Surrogate-model predictions

monoclinic HfO2 (P21/c), nearest-neighbor pair of I replacing an O atom and C substituting for O / ML-predicted HSE06 / binding energy (positive if they attract) (C_O(0) + I_O(+1) → C_O–I_O(+1)): 1.86 eV
4H-SiC (P63mc), single Fe atom replacing Si as a nearest neighbour of one O atom in place of a host C atom / ML-HSE06 / neutral complex dissociation energy: 3.63 eV